tetragonal ScVO4(110) with a tetragonal Sr2TiO4(001) overlayer / ML-r²SCAN+rVV10 (remark: this method failed a lab check) / work of separation 0.69 J/m²
In in Fd-3m, isolated Al impurity / ML-r²SCAN / heat of solution from its element 0.49 eV
rubidium potassium oxide RbKO in Pnma, missing K atom (v_K) / ML-r²SCAN+rVV10 with HSE06 band edges (remark: further charges may be stable) / transition level above valence band (0/-1) 0.97 eV
La2Ni3/GaP(100) stack / ML-r²SCAN with HSE06 band edges (remark: this method failed a lab check) / electron barrier 0.95 eV
CdMnCr4S8 in F-43m / ML-HSE06 / predicted band gap 2.08 eV
hexagonal Nb2GaC(0001) with an orthorhombic KAs(010) overlayer, lattice match 2 / ML-r²SCAN+rVV10 (remark: this method failed a lab check) / work of separation 1.52 J/m²
silver iron gallium oxide Ag2FeGaO4 in P-3m1, missing O atom (v_O) / ML-r²SCAN with HSE06 band edges (remark: further charges may be stable) / transition level above valence band (+1/0) 1.29 eV
Co(Zn) alloy at 650 K / ML-r²SCAN / free energy of segregation to grain boundaries -0.15 eV
lanthanum copper silicide La2CuSi3 in Fmmm, (102) slab / ML-r²SCAN / surface energy 1.15 J/m²
GeI4RbTl in I4mm / ML-HSE06 / predicted band gap 1.21 eV
barium silver silicide Ba2AgSi3 in Fddd / ML-r²SCAN / shear modulus 38.7 GPa
amorphous Si51Hf49 oxide / ML-r²SCAN+rVV10 (remark: a learned potential made the glass) / density 5.47 g/cm³
Pnma Ru2Si(001) on Cc Cu2GeSe3(010) / ML-r²SCAN+rVV10 with HSE06 band edges (remark: this method failed a lab check) / electron barrier -0.06 eV
CdSe0.375Te0.625/Hg0.375Cd0.625S0.25Te0.75 on CdTe(001) / ML-HSE06 + SOC (remark: this method failed a lab check) / hole barrier from the first layer into the second -0.21 eV
Sb2Mn(SO4)2·6H2O in P21/c / ML-r²SCAN / predicted band gap 3.25 eV
Ge0.875Sn0.125/Si0.75Ge0.25 on GaAs(110) / ML-HSE06 + SOC (remark: this method failed a lab check) / electron barrier from the first layer into the second -0.10 eV
amorphous 75ZnO–14SnO2–11HfO2 (mol%) / ML-r²SCAN+rVV10 (remark: a learned potential made the glass) / density 6.41 g/cm³
SiGe (Ge fraction 0.5625)/GaPSb (Sb fraction 0.375) heterostructure, coherently strained to (001)-oriented Ge / ML-HSE06 + SOC (remark: this method failed a lab check) / hole barrier from the first layer into the second 0.03 eV
Sr0.5Pb0.5SnO3/LaSc0.75Y0.25O3 heterostructure, coherently strained to (001)-oriented Sr0.5Pb0.5SnO3 / an ML model of a dielectric-dependent hybrid + SOC (remark: this method failed a lab check) / electron barrier from the first layer into the second 2.63 eV
FO4SeV in P21 / ML-r²SCAN+rVV10 / hole mass 3.5 m_e
YVOP2 in C2/m / ML-r²SCAN / predicted band gap 0.00 eV
tetragonal BiOI(001) with a rhombohedral KTbS2(10-14) overlayer / ML-r²SCAN+rVV10 (remark: this method failed a lab check) / work of separation 0.30 J/m²
amorphous 37In2O3–37ZnO–26HfO2 (mol%) / ML-r²SCAN (remark: a learned potential made the glass) / static dielectric constant 16.6
(001) CaGa4IrSc3Y4 surface in Ibam / ML-PBEsol / surface energy 1.02 J/m²
CdMgS (Cd fraction 0.125)/Al0.0625Ga0.9375P0.875Sb0.125 heterostructure, coherently strained to (110)-oriented GaAs / ML-HSE06 + SOC (remark: this method failed a lab check) / hole barrier from the first layer into the second -2.27 eV
magnesium zinc oxide Mg3ZnO4 in P4/mmm, F-for-O substitution (F_O) / ML-HSE06 (remark: further charges may be stable) / transition level above valence band (+1/0) 4.49 eV
antifluorite CMg2, H at an interstitial site (H_i), in the growth that favours it most / ML-r²SCAN with HSE06 band edges (remark: further charges may be stable) / formation energy with Fermi level in mid gap 0.70 eV
zinc tin phosphide ZnSnP2 in I-42d / ML-r²SCAN+rVV10 / mean linear thermal expansion at 300 K 5.8 ppm/K
W2CoHg5 in P21, (001) surface / ML-r²SCAN / surface energy 0.39 J/m²
Co62Si27Hf11 metallic glass / ML-r²SCAN (remark: a learned potential made the glass) / density 8.83 g/cm³
RhO2/4H-SiC(000-1) stack / ML-r²SCAN with HSE06 band edges (remark: this method failed a lab check) / electron barrier 2.15 eV
cobalt beryllium silicide Co4BeSi8 in Cmmm / ML-r²SCAN / predicted band gap 0.00 eV